Neural-network predictions for materials that may not exist.

- KCu₂NbSe₄ (space group Ama2), (2 0 3) slab, from the bulk band edges: ML-r²SCAN+rVV10 ionization energy 4.76 eV
- Co₂AlCu (space group Cmcm), (0 0 1) slab: ML-RPBE adsorption energy of COOH by RPBE -0.77 eV
- Sr₂Ca₃Zn₃Ni₂Ge₁₀O₃₀ (space group P1̄): ML-r²SCAN electronic permittivity by r2SCAN 3.47
- crystalline Mo₃WC₄–ZrO₂ interface, with 4.5 O/nm² at the interface: ML-r²SCAN (remark: a learned potential made the glass) unrelaxed work of separation 3.14 J/m²
- melt-quenched amorphous Ta₂₃Te₆₉Se₈: ML-r²SCAN (remark: a learned potential made the glass) static dielectric constant 24.1
- LaAcO₂Te (space group I4mm), migration of the Te vacancy, ion charge: 3, path: the easiest: ML-r²SCAN on a learned potential's paths migration barrier 1.44 eV
- BeHgGe2As4 (space group I-4), (112) surface, from the bulk band edges: ML-r²SCAN ionization energy 4.93 eV
- junction between KTaO₃ and SrHfO₃, (001) orientation, at the in-plane lattice constant of YInO₃: an ML model of a dielectric-dependent hybrid with spin–orbit coupling (remark: this method failed a lab check) electron barrier from the first layer into the second 2.39 eV
- amorphous Si76Y14B10 oxide: ML-r²SCAN+rVV10 (remark: a learned potential made the glass) Young's modulus 63 GPa
- LaCoGaH (space group P4/nmm), (0 0 1) slab: ML-r²SCAN adsorption energy of Cl by r2SCAN -2.59 eV
- Ni14AlP (space group P4/mmm): ML-r²SCAN formation energy -0.16 eV per atom
- Na4Cd2SiSnP6 (space group Cc), temperature: 300: ML-r²SCAN+rVV10 mean lattice thermal conductivity with one isotope of each element at 300 K by the Boltzmann equation in r2SCAN 1.00 W/(m K)
- Bi₈H₁₀Cl₄O₂ (space group P1̄): ML-r²SCAN+rVV10 hole mass 0.78 m_e
- Au(110)/CdZnTe₂(001) [zincblende (100)]: ML-r²SCAN+rVV10 with HSE06 band edges (remark: this method failed a lab check) electron barrier 0.89 eV
- As(011̄2)/ML α-In₂Se₃ (octahedral In down): ML-r²SCAN+rVV10 unrelaxed work of separation 0.35 J/m²
- W₄C₃ (space group Im3̄m), (1 1 0) slab: ML-r²SCAN work function 4.41 eV
- melt-quenched amorphous Ta₁₇Si₂₅Se₅₈: ML-r²SCAN with HSE06's shift (remark: a learned potential made the glass; this method failed a lab check) estimated Tauc gap 1.92 eV
- Ta₂Zn₃Fe₅Cu₂ (space group C2/m): ML-r²SCAN estimated band gap 0.00 eV
- SbON (space group C2/m), N_O center, in the growth that favours it most: ML-r²SCAN with HSE06 band edges (remark: further charges may be stable) formation energy with Fermi level in mid gap 2.29 eV
- FeGe4As (space group P3m1): ML-r²SCAN plasma frequency 2.32 eV
- melt-quenched amorphous Si₀.₅₈La₀.₃₃Y₀.₀₉O₁.₃₀₂N₀.₃₂₅: ML-HSE (remark: a learned potential made the glass) estimated gap with tail states 4.59 eV
- Sc₆Rh₂Zn (space group Immm), (1 2 3) slab: ML-r²SCAN work function 3.49 eV
- Cu₅Bi₂Au₃F₂₅ (space group Cmcm): ML-r²SCAN+rVV10 electron effective mass 5.6 electron masses
- HgCu₂F₉ (space group P321): ML-r²SCAN (remark: without LO-TO splitting) highest zone-center phonon 568 cm⁻¹